Surrogate-model predictions

ML-predicted r2SCAN+rVV10 run on Cmc21 Bi2SiO5(100) on Immm RbO(011) finished: work of separation = 0.36 J/m²
ML-predicted r2SCAN+rVV10 run on hexagonal LaCu2(0001)/hexagonal Zr(10-10) interface finished: work of separation = 3.32 J/m²
ML-predicted r2SCAN+rVV10 run on hexagonal MoC(10-10)/monoclinic SrAl4O7(100) interface (remark: this method failed a lab check: work of separation) finished: work of separation = 0.64 J/m²
ML-predicted r2SCAN+rVV10 run on B27-TiB(101)/rock-salt HoS(100) interface finished: work of separation = 2.29 J/m²